Estimates, from a fitted model

Each compound, then its ML-estimated atomic volume [Å³/atom]
LiIr6Al6 | 13.42
K4CoW4O15 | 15.46
Cd2(TeO4)(OH)2 | 11.54
Pr3WO7 | 14.27
K4PbI6 | 42.7
Fddd BaSr2Bi2O6 | 18.63
Lu4CrGa12 | 17.81
HfSnP | 19.94
Sr4LiSO3F9 | 14.05
Pnma Y3Si2BrO8 | 13.79
LaPd2Sn | 21.3
Na2EuH4(SeO5)2 | 11.87
Gd2NiO12Se4 | 14.25
Ca2CrOsS6 | 19.52
LiCr2P4O10F4 | 12.89
Sr2GeIrO6 | 12.14
Ca5B3ClO9 | 13.13
ErOF | 12.77
K3TmP2S8 | 26.1
P21/c Ni5Si2O8F2 | 10.11
CeCo2In | 18.19
Y4Si4Ni13 | 14.11
VFeP | 11.75
C2/c PtH3C5Cl2Br2N | 17.26
CeMn3 | 17.16
CsLi6TeSe6 | 23.9
Pbca InCuRu1.8Nb0.2O8 | 11.75
CsNa2HoP2O8 | 14.23
Ni2H2S3O12 | 10.57
YbCd2P2 | 22.1
P4/n AgBa4BrO4 | 23.1
CsVH15C18OF3 | 11.14